# Output of a DFT surrogate

[ML-r2SCAN meta-GGA] tetragonal Ag2Au [I41/amd, #141]: formation energy from the elements = -0.06 eV atom⁻¹
[ML-r2SCAN meta-GGA] Ba3Sr3Ag2O [P21/c]: formation energy from the elements = -0.70 eV atom⁻¹
[ML-r2SCAN meta-GGA] monoclinic Sc5SbTe5 [C2/m, #12]: formation energy from the elements = -1.36 eV atom⁻¹
[ML-r2SCAN meta-GGA] tetragonal Ni4Ag5 [I4/mmm, #139]: formation energy from the elements = 0.19 eV atom⁻¹
[ML-r2SCAN meta-GGA] rhombohedral SnAu4In2Al [R-3m, #166]: formation energy from the elements = -0.16 eV atom⁻¹
[ML-r2SCAN meta-GGA] cubic CsBC3ClF9 [P213, #198]: formation energy from the elements = -1.87 eV atom⁻¹
[ML-r2SCAN meta-GGA] strontium chlorapatite (Sr5(PO4)3Cl): formation energy from the elements = -3.17 eV atom⁻¹
[ML-r2SCAN meta-GGA] orthorhombic HoZr3Ta3N10 [Amm2, #38]: formation energy from the elements = -1.58 eV atom⁻¹